| formula | space group | system | method | remark | result |
|---|---|---|---|---|---|
| junction between In0.375Ga0.625As and In0.3125Al0.125Ga0.5625As (substrate: GaAs(001)) | - | - | ML-HSE06 + spin-orbit coupling | this method failed a lab check | conduction band discontinuity ΔE_c (positive if higher in In0.3125Al0.125Ga0.5625As) 0.19 eV |
| junction between GaP and GaAs0.9375Sb0.0625 (substrate: GaAs(001)) | - | - | ML-HSE06 + spin-orbit coupling | this method failed a lab check | conduction band discontinuity ΔE_c (positive if higher in GaAs0.9375Sb0.0625) -0.06 eV |
| Hg in Cu at 450 K | - | - | ML-r2SCAN | - | Gibbs energy of GB segregation -0.54 eV |
| Ta6NbW3 | P21/m | (10-1) surface | ML-r²SCAN+rVV10 | - | work function φ 4.19 eV |
| monoclinic Sr2SiSe2S2 | P21/m | - | ML-r2SCAN | - | high-frequency dielectric constant ε_∞ (r2SCAN) 4.83 |
| tetragonal Mn4CuPt3 | I4/mmm | - | ML-r2SCAN | - | bulk modulus B 164 GPa |
| cubic Mn2NiMoO6 | Fm-3m | - | ML-r²SCAN+U | - | formation enthalpy -1.79 eV per atom |
| Al0.9375Ga0.0625Sb/In0.8125Al0.1875As0.5Sb0.5 on In0.75Al0.25As(110) | - | - | ML-HSE06 + spin-orbit coupling | this method failed a lab check | valence band discontinuity ΔE_v (positive if higher in Al0.9375Ga0.0625Sb) -0.12 eV |
| orthorhombic Ba8Ag2In3 | Cmmm | (201) facet | ML-r2SCAN | - | r²SCAN adsorption energy of H -0.69 eV |
| NiGe on an InAlAs2 (110) substrate | - | - | ML-r2SCAN | - | interfacial energy 1.04 J/m^2 |
| Ba2AuSn | P4/mmm | (101) surface | an ML model of the study of adsorption in HSE06 (starting from r²SCAN's structures) | - | E_ad of H using HSE06 -0.27 eV |
| hexagonal CoBi | P63/mmc | - | ML-r²SCAN, quasi-harmonic to first order | - | mean linear thermal expansion coefficient at 300 K from r2SCAN 15.2 ppm/K |
| monoclinic AgInTeSe | Cc | Ag-on-In antisite, in the growth environment that most promotes this defect | ML-r²SCAN+rVV10 with HSE06 band edges | further charges may be stable | energy of defect formation with the Fermi level at the gap centre 1.13 eV |
| tetragonal Y5Pd4Cu | P4/mmm | - | ML-r2SCAN | - | bulk modulus B 93 GPa |
| orthorhombic BaY2MnO5 | Pnma | - | ML-r²SCAN+U | - | G-modulus 65 GPa |
| orthorhombic La2Te2S | Cmc21 | - | ML-HSE06 | - | high-frequency dielectric constant 7.68 |
| melt-quenched amorphous Ta2O5–SrO (86.9 mol% Ta2O5, 13.1 mol% SrO) | - | - | ML-r²SCAN+rVV10 | a learned potential made the glass | energy of formation -3.07 eV per atom |
| tetragonal FeSc2O4 | I41/amd | T = 300 K | ML-r²SCAN+U | - | lattice contribution to thermal conductivity in the isotopically pure limit 10.7 W/mK |
| cubic elemental iron (Fe) | Im-3m | isolated Si solute atom | ML-r2SCAN | - | ΔH_sol (elemental solute reference) -1.07 eV |
| SrF2 (110) on ZnAs (001) | - | - | ML-r²SCAN+rVV10 | this method failed a lab check | work of separation 0.43 J/m^2 |
| SnGe3O8 | Immm | Sb on Sn's site | ML-DD-RSH-CAM | further charges may be stable | (+1/0) defect level above the top of the valence band 4.52 eV |
| CsPd2Sn | Pmmn | - | ML-r²SCAN+rVV10 | - | bulk modulus B 30.4 GPa |
| Nd2Cd6O9 | P-31m | - | ML-r2SCAN | - | G-modulus 40.8 GPa |
| orthorhombic Ga8Ag2Ge6PdPt3 | Pnc2 | - | ML-r2SCAN | - | room-temperature resistivity 33.4 μΩ-cm |
| orthorhombic Na5Ga7O6 | Immm | - | ML-HSE06 | - | estimated electronic band gap 0.10 eV |
| hexagonal Na3Sr4Al5 | P63/mmc | - | ML-r2SCAN | - | formation enthalpy -0.15 eV per atom |
| amorphous N2O3 on GaSb | - | - | ML-r²SCAN with hybrid band edges | a learned potential made the glass; this method failed a lab check | conduction band discontinuity ΔE_c (positive if higher in N2O3) 2.38 eV |
| tetragonal CdSiN2 | I-42d | - | ML-r²SCAN+rVV10 | - | G-modulus 98 GPa |
| tetragonal SrRhRuSe2 | I-4m2 | - | ML-HSE06 | - | estimated electronic band gap 0.00 eV |
| β-calcium metal | - | isolated Ru solute atom | ML-r2SCAN | - | ΔH_sol (elemental solute reference) 0.87 eV |
| hexagonal CdS (10-10) covered by Ti (10-10) | - | - | ML-r²SCAN+rVV10 with HSE06 band edges | this method failed a lab check | electron barrier height 0.13 eV |
| monoclinic Cu2ZnSiTe3S | Cm | - | ML-r2SCAN | - | r2SCAN-BTE orientationally averaged lattice thermal conductivity at 300 K in the isotopically pure limit 6.1 W/mK |